Rough figures, taken from calculations and perturbed at random

{"formula": "α-quartz SiO2", "sg": "P3221", "case": "Zr on Si's site next to interstitial O", "xc": "approximate HSE06 hybrid DFT", "transition level above valence band (-1/-2) [eV]": 4.05}
{"formula": "monoclinic HfO2", "sg": "P21/c", "case": "Ta on Hf's site next to interstitial N", "xc": "approximate HSE06 hybrid DFT", "remark": "Ta_Hf–N_i can rearrange into a lower defect", "transition level above valence band (+3/+2) [eV]": 1.5}
{"formula": "wurtzite aluminum nitride", "sg": "P6_3mc", "case": "nearest-neighbor V_{N}–Ga_{Al} pair", "xc": "approximate HSE06 hybrid DFT", "binding energy (positive if they attract) (Ga_Al(0) + v_N(-1) → Ga_Al–v_N(-1)) [eV]": 1.14}
{"formula": "diamond cubic silicon", "sg": "Fd-3m", "case": "nearest-neighbor H_{i}–P_{Si} pair", "xc": "approximate HSE06 hybrid DFT", "binding energy (positive if they attract) (Fermi level at mid-gap) [eV]": 0.27}
{"formula": "corundum aluminium oxide", "case": "aluminum-vacancy-assisted migration of aluminum-site germanium, charge state -2", "xc": "approximate HSE06 hybrid DFT", "migration barrier (within the (0 0 1) plane) [eV]": 2.59}
{"formula": "4H-SiC", "sg": "P63mc", "case": "Cl on C's site", "xc": "approximate HSE06 hybrid DFT", "transition level above valence band (+1/0) [eV]": 2.79}
{"formula": "hexagonal lanthanum(III) oxide", "sg": "P-3m1", "case": "C_{La}", "xc": "approximate HSE06 hybrid DFT", "remark": "C_La can rearrange into a lower defect; the host may rearrange around C_La(+3)", "transition level above valence band (+4/+3) [eV]": 0.1}
{"formula": "wurtzite GaN", "sg": "P63mc", "case": "Si on Ga's site next to Si on Ga's site", "xc": "approximate HSE06 hybrid DFT", "binding energy (positive if they attract) (Fermi level at mid-gap) [eV]": -0.43}
{"formula": "monoclinic zirconium oxide", "sg": "P2_1/c", "case": "nearest-neighbor V_{O}–V_{O} pair", "xc": "approximate HSE06 hybrid DFT", "binding energy (positive if they attract) (v_O(+2) + v_O(+2) → v_O–v_O(+4)) [eV]": -0.47}
{"formula": "HfZrO4", "sg": "Pc", "case": "Mg on Hf's site next to W on Hf's site, an ordered alloy", "xc": "approximate HSE06 hybrid DFT", "binding energy (positive if they attract) (Mg_Hf(-1) + W_Hf(+2) → Mg_Hf–W_Hf(+1)) [eV]": 0.83}